Mg2ScTi3Ag6Ge12 (R3m) by ML-r2SCAN → shear modulus 35.3 GPa
1L arsenene/ZrN(100) by ML-r2SCAN+rVV10 → unrelaxed work of separation 1.34 J/m²
a-Nb–Hf–O (17.6 at.% Nb, 12.8 at.% Hf and 69.6 at.% O) by ML-r2SCAN+rVV10 (remark: a learned potential made the glass) → Young's modulus 94 GPa
magnesium zinc cadmium telluride Mg2ZnCdTe4 (R3m) by ML-r2SCAN and r2SCAN+rVV10 → static permittivity 8.8